Learned estimates of DFT results for materials that may not exist (not simulated directly).

- body-centered cubic W, single silicon impurity atom: ML-r2SCAN meta-GGA enthalpy of dissolution of the solute from its elemental form 0.53 eV